VW on a-HfO2; ML-r2SCAN (remark: a learned potential made the glass; this method failed a lab check); effective metal work function 3.81 eV
Pd3Nb (Pm-3m, no. 221); ML-r2SCAN; orientation-averaged linear expansion coefficient α(300 K) 11.1 10⁻⁶/K
Re2Mo3W3Zr4 (P-6m2, no. 187); ML-r2SCAN; rigidity modulus 76 GPa
BaAl2O6Te (P1, no. 1); ML-r2SCAN; static ε_r 10.4
CoSn2 on Si(110); ML-r²SCAN with HSE06 band edges (remark: this method failed a lab check); n-type SBH 0.59 eV
Sn/c-BN (001) Schottky contact; ML-r2SCAN; specific interfacial energy 4.62 J/m2
Co3Ni3GePt4 (C2/m), Ge and Pt on each other's sites, charge: 0; ML-r2SCAN; energy cost of swapping two nearby atoms 0.38 eV
GdLi3I6 (C2/m, no. 12), (31-1) surface plane; ML-r²SCAN+D4; ionization potential (IP) 6.63 eV
BiCl3 (R-3c, no. 167); ML-r²SCAN and r²SCAN+rVV10; static ε_r 17.4
Tl (0001) on top of NbSi2 (0001); ML-r²SCAN+rVV10 (remark: this method failed a lab check); ideal work of separation 1.46 J/m2
Zn3Au5Sr4 (P-6m2, no. 187); ML-r2SCAN; bulk modulus K 54 GPa
Ru12Pd18In4V5Hf3 (P-31m, no. 162); ML-r2SCAN; enthalpy of formation -0.36 eV per atom